# Surrogate-model predictions

compound  symmetry  functional  remark  result
Ti3O2  P4/nmm  ML-r²SCAN+rVV10  -  formation energy from the elements -2.3 eV per atom
In0.1875Al0.25Ga0.5625As–GaP heterointerface, coherently strained to (001)-oriented Al0.8125Ga0.1875P  -  ML-HSE06+SOC  this method failed a lab check  valence-band offset (In0.1875Al0.25Ga0.5625As minus GaP) 0.6 eV
P6/mmm NbB2(0001)/P6_3/mmc MoTe2(0001)  -  ML-r²SCAN+rVV10  this method failed a lab check  separation work 1.8 J m⁻²
glassy La-Al-Ta-Ba-O (cation ratio La:Al:Ta:Ba = 47:24:23:6)  -  ML-r²SCAN with HSE06's shift  a learned potential made the glass; this method failed a lab check  estimated Tauc gap 5.3 eV